Formula; Space group; Case; Theory; Remark; Result
Ge₂N₂O; Cmc2₁, no. 36; point defect N(O); ML-HSE; further charges may be stable; acceptor ionization energy (-1/0) 2.3 eV
LaAu₃Rh₂; Cmmm, no. 65; -; ML-r²SCAN; -; shear modulus 51 GPa
ZnO2As·H2O; Pc; -; ML-r2SCAN+rVV10; -; estimated band gap 4.2 eV
Hf₄Al₃Ni; P4/mmm, no. 123; -; ML-r²SCAN; -; B0 125 GPa